# Values estimated by a neural network for known or invented materials (not calculations)

At the ML-r²SCAN+rVV10 with HSE06 band edges level, the Sn(100)–LaAlO3(11−20) interface shows a φ_Bn of 1.37 eV.
At the ML-r²SCAN+rVV10 level, Sr3PbGa8S16 (Fddd) shows a bulk modulus of 46.3 GPa.
According to ML-r²SCAN+rVV10 with HSE06 band edges, the W(110)–TeO2(101) interface has a φ_Bn of 1.86 eV.
According to ML-PBEsol, the (10-1) facet of Ca5Y2Rh (C2/m) has a specific surface energy of 0.54 J/m2.